Estimated by a model fitted to DFT

According to estimated r2SCAN+rVV10, WC-type MoP(0001) grown on C15 PrMg₂(110) has a W_sep of 3.37 J/m^2.